Estimated by a model fitted to DFT

According to ML-estimated DFT (r2SCAN), N migration by the interstitial mechanism in LaAlO3 (space group R-3c) (rhombohedral, charge +5) has a migration barrier of 2.1 eV.

According to ML-hybrid DFT (HSE06), the Se_O–Zr_Hf pair in monoclinic HfO₂ (remark: shallow levels aren't counted) has a transition level ε(+6/+4) measured from the VBM of 0.73 eV.

According to surrogate hybrid DFT (HSE06), C on N's site next to Ta on Si's site in β-Si3N4 (space group P63/m) has a binding energy of the complex for (C_N-Ta_Si)⁰ from C_N⁻¹ + Ta_Si⁺¹ (isolated defects minus complex) of 1.06 eV.

At the estimated hybrid DFT (HSE06) level, W on C's site next to interstitial K in C (space group Fd-3m) shows a binding energy of the complex for neutral pair from neutral constituents (isolated defects minus complex) of 2.67 eV.

According to ML-hybrid DFT (HSE06), the Cl_O–N_O pair in cubic In₂O₃ (remark: shallow levels aren't counted) has a transition level ε(+1/0) measured from the VBM of 1.4 eV.

At the estimated hybrid DFT (HSE06) level, the Hf_Sc–Si_Sc pair in bixbyite Sc₂O₃ shows a binding energy of the complex for (Hf_Sc-Si_Sc)⁺² from Hf_Sc⁺¹ + Si_Sc⁺¹ (isolated defects minus complex) of 0.02 eV.

According to ML-hybrid DFT (HSE06), the Ca_Zn–Ta_Zn pair in wurtzite ZnO has a binding energy of the complex for (Ca_Zn-Ta_Zn)⁺² from Ca_Zn⁰ + Ta_Zn⁺² (isolated defects minus complex) of 0.12 eV.

According to ML-hybrid DFT (HSE06), Ca on C's site next to a vacancy of C in 4H-SiC (space group P63mc) (remark: shallow levels aren't counted) has a transition level ε(+1/0) measured from the VBM of 1.51 eV.

According to surrogate hybrid DFT (HSE06), the Hf_Al–Niᵢ pair in wurtzite AlN (remark: shallow levels aren't counted) has a transition level ε(+1/0) measured from the VBM of 4.54 eV.

According to surrogate hybrid DFT (HSE06), the Crᵢ–Cuᵢ pair in m-ZrO₂ (remark: shallow levels aren't counted) has a transition level ε(+4/+3) measured from the VBM of 1.87 eV.

According to ML-hybrid DFT (HSE06), the La_B–N_B pair in h-BN (remark: shallow levels aren't counted) has a transition level ε(+1/0) measured from the VBM of 2.19 eV.

At the ML-hybrid DFT (HSE06) level, C on Sb's site next to O on Sb's site in zinc-blende GaSb (space group F-43m) shows a binding energy of the complex for E_F at the CBM (isolated defects minus complex) of 0.03 eV.

According to ML-estimated hybrid DFT (HSE06), the As_Ge–Niᵢ pair in diamond-cubic Ge (space group Fd3̄m, no. 227) has a binding energy of the complex for E_F at midgap (isolated defects minus complex) of -0.01 eV.

According to estimated DFT (r2SCAN), S migration by the vacancy mechanism in ZnTe (space group F-43m) (zinc-blende, on Te's site, paired with a vacancy of Te, charge +2) has a migration barrier of 1.41 eV.

According to ML-predicted hybrid DFT (HSE06), vanadium migration by the interstitial mechanism in Si2N2O (space group Cmc21) (orthorhombic, charge 0) has a migration barrier of 0.68 eV.

At the ML-estimated hybrid DFT (HSE06) level, a vacancy of Ga next to a vacancy of Ga in β-Ga2O3 (space group C2/m) shows a binding energy of the complex for neutral pair from neutral constituents (isolated defects minus complex) of 1.65 eV.

At the ML-hybrid DFT (HSE06) level, the Ge_Sn–Mg_Sn pair in rutile SnO₂ (space group P4₂/mnm, no. 136) shows a binding energy of the complex for (Ge_Sn-Mg_Sn)⁰ from Ge_Sn⁰ + Mg_Sn⁰ (isolated defects minus complex) of 0.45 eV.

According to ML-estimated hybrid DFT (HSE06), the Cu_In–K_Ga pair in CuAu-type In₀.₅Ga₀.₅As (an ordered alloy) has a binding energy of the complex for E_F at the VBM (isolated defects minus complex) of 0.88 eV.

According to estimated hybrid DFT (HSE06), the Zn_W–V_Se pair in 2H-WSe₂ has a binding energy of the complex for (Zn_W-V_Se)⁻¹ from Zn_W⁻¹ + V_Se⁰ (isolated defects minus complex) of 1.07 eV.

According to ML-hybrid DFT (HSE06), the Ga_P–Oᵢ pair in zinc blende InP (remark: shallow levels aren't counted) has a transition level ε(-1/-2) measured from the VBM of 1.28 eV.

At the ML-estimated hybrid DFT (HSE06) level, Si on As's site next to Y on Ga's site in zinc-blende GaAs (space group F-43m) shows a binding energy of the complex for (Si_As-Y_Ga)⁰ from Si_As⁻¹ + Y_Ga⁰ + h⁺ (isolated defects minus complex) of 0.13 eV.

According to estimated hybrid DFT (HSE06), the Lu_In–W_In pair in ZnGaInO₄ (space group P2/m, no. 10) (an ordered alloy) has a binding energy of the complex for (Lu_In-W_In)⁺¹ from Lu_In⁰ + W_In⁺¹ (isolated defects minus complex) of 0.11 eV.

According to estimated hybrid DFT (HSE06), the Ge_Al–Li_Al pair in α-Al₂O₃ (space group R3̄c, no. 167) has a binding energy of the complex for (Ge_Al-Li_Al)⁺¹ from Ge_Al⁺¹ + Li_Al⁰ (isolated defects minus complex) of 0.45 eV.

According to ML-hybrid DFT (HSE06), the Al_Zn–Te_S pair in zinc blende ZnS has a binding energy of the complex for (Al_Zn-Te_S)⁺¹ from Al_Zn⁺¹ + Te_S⁰ (isolated defects minus complex) of 0.07 eV.